At the ML-r2SCAN+rVV10 level, Fm-3m SrS(100) on F-43m BeS(110) (remark: this method failed a lab check) shows a work of separation W_sep of 0.31 J/m^2. According to ML-r2SCAN+rVV10, a gallium phosphide (100)/δ-NbN (100) stack (remark: this method failed a lab check) has a work of separation W_sep of 1.45 J/m^2. At the ML-r2SCAN+rVV10 level, a dysprosium dihydride (111)/trinickel phosphide (100) stack, coincidence cell 4 (remark: this method failed a lab check) shows a work of separation W_sep of 2.68 J/m^2. According to ML-r2SCAN+rVV10, P4/nmm BaZrN2(001) on Fm-3m CrN(100) (remark: this method failed a lab check) has a work of separation W_sep of 1.28 J/m^2. At the ML-r2SCAN+rVV10 level, Fm-3m PbSe(111) on R-3m AgScO2(0001) (remark: this method failed a lab check) shows a work of separation W_sep of 1.77 J/m^2. At the ML-r2SCAN+rVV10 level, a tetragonal molybdenum dioxide (100)/germanium selenide (100) stack (remark: this method failed a lab check) shows a work of separation W_sep of 0.30 J/m^2. According to ML-r2SCAN+rVV10, a beryllium (0001)/silver cobalt oxide (0001) stack (remark: this method failed a lab check) has a work of separation W_sep of 2.25 J/m^2. According to ML-r2SCAN+rVV10, a zinc hexafluorostannate (01-12)/bismuth oxysulfide (110) stack, coincidence cell 3 (remark: this method failed a lab check) has a work of separation W_sep of 0.23 J/m^2.